crystal, symmetry, theory, remark, result
Os(0001) on top of rock salt-structured MgO(001), -, ML-r²SCAN+rVV10 with HSE06 band edges, -, electron Schottky barrier 4.27 eV
Ta(110) on top of calcite-structured CaCO₃(101̄4), -, ML-r²SCAN+rVV10, this method failed a lab check, work of separation W_sep 0.95 J/m^2
glassy aluminum boron lanthanum silicon oxide (Al₀.₄₅B₀.₃₂La₀.₁₆Si₀.₀₇O₁.₅₃₅), -, ML-r²SCAN with HSE06's shift, a learned potential made the glass; this method failed a lab check, predicted E_g (Tauc) 6.56 eV
CuPt₄Se₈, F4̄3m, ML-r2SCAN, -, rigidity modulus 24.3 GPa